Surrogate-model predictions

crystal	space group	case	functional	result
InGaZnO4	P2/m	one La atom in place of a host In atom and the Nb_In substitutional defect on neighbouring sites, an ordered alloy	estimated HSE06	equilibrium binding energy at the valence band's top 0.03 eV
monoclinic HfO2	P21/c	nearest-neighbour pair of the Na interstitial and In on the Hf sublattice	ML-predicted HSE06	binding energy for In_Hf(-1) + Na_i(-1) → In_Hf–Na_i(-2) 0.39 eV
θ-Al2O3	C2/m	nearest-neighbor pair of an iron atom at an interstitial site and zinc at an aluminum site	ML-predicted HSE06	stabilization energy of the pair in Zn_Al(0) + Fe_i(+2) → Zn_Al–Fe_i(+2) 1.76 eV
zinc-blende GaP	-	vacancy of P next to interstitial Cr	ML-HSE06	energy released by the reaction v_P(-1) + Cr_i(0) → v_P–Cr_i(-1) 2.14 eV
m-ZrO2	-	nearest-neighbor pair of substitutional Si on the Zr sublattice and As on the Zr site	estimated HSE06	energy released by the reaction As_Zr(-1) + Si_Zr(0) → As_Zr–Si_Zr(-1) 0.51 eV
rock-salt MgO	-	1NN complex of Br at a site normally held by O with substitutional Na on the Mg site	ML-estimated HSE06	binding energy (positive if they attract) (Br_O(+2) + Na_Mg(0) → Br_O–Na_Mg(+2)) 1.16 eV
wurtzite AlN	-	Y at an Al site next to a Fe atom at an interstitial site	ML-predicted HSE06	pair binding energy at total charge 0 0.39 eV
zinc-blende BN	-	Mg on the B sublattice and Sn substituting for B side by side	ML-estimated HSE06	binding energy (attraction positive) for Mg_B(0) + Sn_B(+1) → Mg_B–Sn_B(+1) 0.49 eV
zinc-blende GaAs	F-43m	nearest-neighbour pair of C substituting for As and an extra N atom between lattice sites	surrogate HSE06	binding energy (positive if they attract) (C_As(-1) + N_i(-1) → C_As–N_i(-2)) 0.17 eV
GaSb-I	-	Na at a Ga site next to a H_i interstitial	ML-estimated HSE06	binding energy (positive if they attract) (between neutral defects) 1.56 eV
4H-SiC	P63mc	tellurium substituting for carbon beside phosphorus in place of one silicon atom	ML-estimated HSE06	neutral-state association energy 0.9 eV
diamond cubic Si	-	nearest-neighbor pair of a Co interstitial and a Co_i interstitial	ML-predicted HSE06	charge-conserving binding energy for Co_i(+1) + Co_i(+1) → Co_i–Co_i(+2) -0.26 eV